Estimates, from a fitted model

# ML-estimated thermal conductivity [W/(m K)]
Dy2Ti2S7, 0.94
Mg2Ge0.17Si0.83, 4.24
Al2W3O12 (aluminum tungstate), 5.1
Al0.1Ga0.9N, 32.0
SrFPbBiO3, 1.13
YbSbSe2O, 1.04
CeCd4Si3, 7.0
AgGd(MoO4)2, 1.68
Pr2TlSe4ClO14, 1.12
Y3PO7, 2.42
Ce4Si2Se3O7, 2.67
BiAs (bismuth arsenide), 6.3
NiCrO, 7.6
LuGa3C3, 9.1
AgBiO2, 1.75
VNiS5, 2.75